Estimates, from a fitted model

ML-estimated average atomic volume [Å^3]:
Ca1 Co1 Cu1 O5 Y1 = 11.3
K2WSe4 (potassium tetraselenotungstate) = 32
Na6 S23 Si10 = 23
Ag6 Mn9 Na4 O36 (R3c) = 14.1
La2 O5 = 14.2
LiB0.92As0.08O2 = 9.4
H3RuC7NO5 = 12.9
BaSm1.9Ce0.1NiO5 = 14.4